Estimates for ideal, clean interfaces

Compound  Theory  Remark  Work of separation [J/m²]
Pm-3m RuAl(100) deposited on R-3m RbHoS2(0001)  surrogate r2SCAN+rVV10  this method failed a lab check: work of separation  0.51
Pnma SnS(100) deposited on Pnma GeSe(001)  surrogate r2SCAN+rVV10  -  0.29
P-3m1 BaMg2P2(10-11) deposited on Cmce Ba2PdF6(111)  surrogate r2SCAN+rVV10  -  0.71
Cmcm ZrSi2(001) deposited on Pm-3m TiTc(110)  surrogate r2SCAN+rVV10  -  4.05
Fm-3m Rh(100) deposited on P-42m AgIn5Se8(001)  surrogate r2SCAN+rVV10  this method failed a lab check: work of separation  1.86
P2_1/m HfTe3(001) deposited on Fd-3m Ge(110)  surrogate r2SCAN+rVV10  this method failed a lab check: work of separation  0.61
I4_1/amd Zr9S2(001) deposited on Pbca HfO2(001)  surrogate r2SCAN+rVV10  this method failed a lab check: work of separation  2.56
interface between Cu(001) and MgB-ended MgB2(10−14)  surrogate r2SCAN+rVV10  this method has passed no lab check, and failed one on pairs that react  2.78